Estimates for ideal, clean interfaces

ML-estimated r2SCAN+rVV10 gives the LaRu₂(100)/Nb₃Sn(110) interface a work of separation of 4.53 J/m².
ML-estimated r2SCAN+rVV10 predicts that the ZrSiO₄(100)/InN(101̄0) interface has a work of separation of 0.96 J/m².
ML-estimated r2SCAN+rVV10 gives the Cu(111)/Nb₂C(011̄2) interface (remark: this method has passed no lab check, and failed one on pairs that react) a work of separation of 3.13 J/m².
ML-estimated r2SCAN+rVV10 predicts that the Nb₄AlC₃(0001)/Hf(0001) interface has a work of separation of 4.81 J/m².
ML-estimated r2SCAN+rVV10 predicts that P4/mmm K2PdCl4(100) on F-43m ZnSe(111)A has a work of separation of 0.26 J/m².
ML-estimated r2SCAN+rVV10 predicts that the In(110)/Er₂O₂Se(0001) interface (remark: this method failed a lab check: work of separation) has a work of separation of 0.68 J/m².
ML-estimated r2SCAN+rVV10 predicts that the fcc Co(111)/NiSi₂(111) interface has a work of separation of 3.47 J/m².
ML-estimated r2SCAN+rVV10 predicts that the YIr₂(110)/ScS(100) interface has a work of separation of 2.89 J/m².